| Compound | Symmetry | System | Method | Remark | Result |
|---|---|---|---|---|---|
| film of BeO(10-10) [P63mc] on Ca4Al6O13(100) [I-43m] | - | - | ML-r2SCAN+rVV10 | this method failed a lab check | W_sep 1.10 J/m^2 |
| trigonal Ca2Nb3VGa2O14 | P-3c1 | - | ML-HSE06 | - | estimated energy gap 2.86 eV |
| SrO–HfO2 glass (58 mol% SrO, 42 mol% HfO2) | - | - | ML-r2SCAN with HSE06's shift | a learned potential made the glass; this method failed a lab check | estimated Tauc band gap 5.06 eV |
| Si0.15625Ge0.75Sn0.09375/Ge heterostructure, strained to GaAs (001) | - | - | ML-HSE06 + SOC | this method failed a lab check | VBO (first layer − the second layer) 0.06 eV |
| cubic DyScRhAg | F-43m | - | ML-r²SCAN | - | modulus of rigidity 29.2 GPa |
| RhIr2Pt | P4mm | (001) surface | ML-r²SCAN | - | E_surf 2.30 J/m^2 |
| monoclinic Rb3Ga2As3 | P21/m | C incorporated on the As sublattice (CAs) | ML-HSE06 | further charges may be stable | (0/1-) defect level above the top of the valence band 0.41 eV |
| monoclinic SiNi2MoO7 | C2 | - | ML-r2SCANh | - | static k value 12.8 |
| Y11Zr6TaCo3Ru6 | C2/m | - | ML-r²SCAN | - | K0 85 GPa |
| amorphous Ca44B42Si14 oxide | - | - | ML-r2SCAN+rVV10 | a learned potential made the glass | material density 2.68 g/cm^3 |
| WCaO4 | P21/c | (100) surface, from the bulk band edges | ML-r2SCAN+U | - | ionization potential (IP) 6.90 eV |
| α-FeSi2/β-Ga2O3(010) | - | - | ML-r2SCAN with HSE06 band edges | this method failed a lab check | electron Schottky barrier 0.30 eV |